| Crystal | Space group | Theory | Result |
|---|---|---|---|
| LiAlSe2 | I-42d | ML-DFT-r2SCAN | r2SCAN electronic dielectric constant 4.59 |
| Be5Si2N6 | Cm | ML-DFT-r2SCAN | ε∞ 4.29 |